A fitted model's guesses for possibly hypothetical materials (not first-principles results).

A (010) slab of cesium gold sulfide (Cs3AuS2) [No. 7] was studied in ML-r2SCAN, where its E_vac − E_VBM equals 2.68 eV.
A (401) slab of La4N2Te2Se [No. 12] was studied in ML-r2SCAN+rVV10, where its E_vac − E_VBM equals 4.31 eV.
A (211) slab of Mg2NH [No. 55] was studied in ML-r2SCAN, where its E_vac − E_VBM equals 4.08 eV.
Within ML-r2SCAN, a (001) slab of rubidium sodium telluride (RbNaTe) [No. 129] is found to have an E_vac − E_VBM of 3.34 eV.
Within ML-r2SCAN+rVV10, the (01-12) surface of NaSc2PS2 [P-3m1] is found to have an E_vac − E_VBM of 4.64 eV.
Within ML-r2SCAN+U, a (101) slab of TaMnLaCaO6 [No. 4] is found to have an E_vac − E_VBM of 4.06 eV.
Within ML-r2SCAN, the (201) surface of NaW2Te4 [P-1] is found to have an E_vac − E_VBM of 4.52 eV.
The (010) surface of RbScAl4SiTeSe5 [Cm] was studied in ML-r2SCAN, where its E_vac − E_VBM equals 5.08 eV.
The (102) surface of Zr15GeO32 [I-42m] was studied in ML-r2SCAN, where its E_vac − E_VBM equals 6.74 eV.
Within ML-r2SCAN+rVV10, a (10-1) slab of sodium strontium tantalum sulfide (Na3Sr2TaS6) [No. 12] is found to have an E_vac − E_VBM of 4.97 eV.
The (131) surface of SrY2O4 [C2/m] was studied in ML-r2SCAN+U, where its E_vac − E_VBM equals 4.89 eV.
A (11-20) slab of molybdic anhydride [No. 161] was studied in ML-r2SCAN+U, where its E_vac − E_VBM equals 8.44 eV.
Within ML-r2SCAN+rVV10, a (20-1) slab of Li2Ge2Se3 [No. 12] is found to have an E_vac − E_VBM of 4.16 eV.
The (33-1) surface of KNa2Li3Tl2Cl12 [Cc] was studied in ML-r2SCAN+rVV10, where its E_vac − E_VBM equals 7.38 eV.
Within ML-r2SCAN, the (100) surface of NaB4N4H [P21/c] is found to have an E_vac − E_VBM of 3.52 eV.
Within ML-r2SCAN, the (201) surface of K2SnTe3 [C2/m] is found to have an E_vac − E_VBM of 4.67 eV.
Within ML-r2SCAN+rVV10, a (010) slab of Tl3Fe2O10H5 [No. 62] is found to have an E_vac − E_VBM of 6.26 eV.
A (001) slab of cerium scandium sulfide (CeScS3) [No. 62] was studied in ML-r2SCAN, where its E_vac − E_VBM equals 4.76 eV.
The (001) surface of Pb2KI5 [I4/mcm] was studied in ML-r2SCAN+rVV10, where its E_vac − E_VBM equals 5.72 eV.
Within ML-r2SCAN, a (10-12) slab of radium manganese sulfide (RaMnS3) [No. 194] is found to have an E_vac − E_VBM of 4.97 eV.
A (11-20) slab of SrLa2Ge3Rh2O13 [No. 156] was studied in ML-r2SCAN, where its E_vac − E_VBM equals 5.32 eV.
The (110) surface of Sr4CoSbO8 [Cmmm] was studied in ML-r2SCAN+U, where its E_vac − E_VBM equals 3.93 eV.
Within ML-r2SCAN+rVV10, a (10-1) slab of Na2SHI [No. 11] is found to have an E_vac − E_VBM of 5.74 eV.
A (010) slab of Ca(BrO3)2·H2O [No. 14] was studied in ML-r2SCAN, where its E_vac − E_VBM equals 7.39 eV.